C11H11N3Te2 (space group P-1, no. 2) by ML-r2SCAN+rVV10 → Debye temp. 233 K
PtRhSr2 (space group R3m, no. 160) by ML-r2SCAN+rVV10 → Debye temp. 150 K
ErZn2Ge2 (space group I4/mmm) by ML-DFT-r2SCAN → Debye temp. 206 K
Au7Pd2SnAl2 (space group Pmmm, no. 47) by ML-DFT-r2SCAN → Debye temp. 176 K
TaSnInO6 (space group P4_2nm, no. 102) by ML-DFT-r2SCAN → Debye temp. 509 K
Zr2Ba3S6 (space group R-3c, no. 167) by ML-r2SCAN+rVV10 → Debye temp. 303 K
W2ErNaO8 (space group P2/c, no. 13) by ML-DFT-r2SCAN → Debye temp. 321 K
V2Rh3Ce (space group P6/mmm, no. 191) by ML-DFT-r2SCAN → Debye temp. 359 K
Pd3Rh5 (space group Pbam, no. 55) by ML-DFT-r2SCAN → Debye temp. 392 K
Fe4CO (space group I4_1md, no. 109) by ML-DFT-r2SCAN → Debye temp. 486 K
Sr20Ge11 (space group Amm2, no. 38) by ML-DFT-r2SCAN → Debye temp. 233 K
NiGa4 (space group I4/mmm) by ML-DFT-r2SCAN → Debye temp. 301 K
RbLa2OsO6 (space group P21/c) by ML-DFT-r2SCAN → Debye temp. 313 K
Sr2Pd(OH)6 (space group P21/c) by ML-r2SCAN+U → Debye temp. 397 K
Cu4OsY5 (space group P4/mmm, no. 123) by ML-DFT-r2SCAN → Debye temp. 281 K
In2Pd6Sr3 (space group Im-3m, no. 229) by ML-DFT-r2SCAN → Debye temp. 237 K
SnNd3N (space group Pm-3m, no. 221) by ML-r2SCAN+rVV10 → Debye temp. 305 K
Zr5VGe4 (space group P4/mmm) by ML-DFT-r2SCAN → Debye temp. 396 K
La4Sb4Mo2S3 (space group P1) by ML-r2SCAN+rVV10 → Debye temp. 279 K
Ga3Mn4Ti (space group P4/mmm, no. 123) by ML-DFT-r2SCAN → Debye temp. 339 K
Ru2IrZn6La6 (space group Cm, no. 8) by ML-DFT-r2SCAN → Debye temp. 187 K
MnCuN4O12 (space group C2, no. 5) by ML-r2SCAN+U → Debye temp. 292 K
Ca5As4 (space group C2/m) by ML-DFT-r2SCAN → Debye temp. 321 K
La3Ga11 (space group Immm) by ML-DFT-r2SCAN → Debye temp. 294 K
GaLaGe2O7 (space group P2_1/c, no. 14) by ML-DFT-r2SCAN → Debye temp. 444 K
IrMnBa2Te5 (space group Cmc2_1, no. 36) by ML-r2SCAN+rVV10 → Debye temp. 161 K
ordered HfGa1.5Al0.5 (space group Cmmm, no. 65) by ML-DFT-r2SCAN → Debye temp. 354 K
BiCrF6 (space group I4/m) by ML-r2SCAN+U → Debye temp. 275 K
dicobalt chloride trihydroxide (space group P2_1, no. 4) by ML-r2SCAN+U → Debye temp. 413 K
HfZrSc9Al2Zn4 (space group C2/m) by ML-DFT-r2SCAN → Debye temp. 366 K
Be2AuPdCa (space group P4/nmm, no. 129) by ML-DFT-r2SCAN → Debye temp. 261 K
HfGe2Te4 (space group R-3m, no. 166) by ML-r2SCAN+rVV10 → Debye temp. 191 K